ZrOS in Immm, Al on Zr's site / ML-hybrid DFT (HSE06) (remark: further charges may be stable) / (0/-) CTL above the VBM: 0.38 eV
MgLaAsO in No. 129, oxygen vacancy / ML-r2SCAN with HSE06 band edges (remark: further charges may be stable) / (0/-) CTL above the VBM: 2.10 eV
Ga4TiO8 in C2/m, Mn on Ti's site / ML-hybrid DFT (HSE06) (remark: further charges may be stable) / (0/-) CTL above the VBM: 2.51 eV
Y3O3(SbO4) in R3m, Pt on Y's site / ML-hybrid DFT (HSE06) (remark: further charges may be stable) / (0/-) CTL above the VBM: 2.32 eV
SnAg4Fe2CdS8 in No. 11, cadmium vacancy / ML-hybrid DFT (HSE06) (remark: further charges may be stable) / (0/-) CTL above the VBM: 0.43 eV
C2CoGeS4 in Pmn21, Nb on Ge's site / ML-hybrid DFT (HSE06) (remark: further charges may be stable) / (0/-) CTL above the VBM: 1.51 eV
Fe6TeSe2S6 in No. 14, tellurium vacancy / ML-DD-RSH-CAM (remark: further charges may be stable) / (0/-) CTL above the VBM: 1.25 eV
walstromite (Ca2BaSi3O9), potassium-for-barium substitution / ML-DD-RSH-CAM (remark: further charges may be stable) / (0/-) CTL above the VBM: 2.49 eV
Sn3GeO8 in No. 71, nitrogen-for-oxygen substitution / ML-r2SCAN with HSE06 band edges (remark: further charges may be stable) / (0/-) CTL above the VBM: 2.40 eV
InAlSb2 in R3m, Si on Al's site / ML-hybrid DFT (HSE06) (remark: further charges may be stable) / (0/-) CTL above the VBM: 1.11 eV
potassium trifluoromagnesate (KMgF3) in No. 221, oxygen-for-fluorine substitution / ML-hybrid DFT (HSE06) (remark: further charges may be stable) / (0/-) CTL above the VBM: 4.93 eV
Ta4Ba5O15 in No. 164, potassium-for-barium substitution / ML-r2SCAN with HSE06 band edges (remark: further charges may be stable) / (0/-) CTL above the VBM: 0.85 eV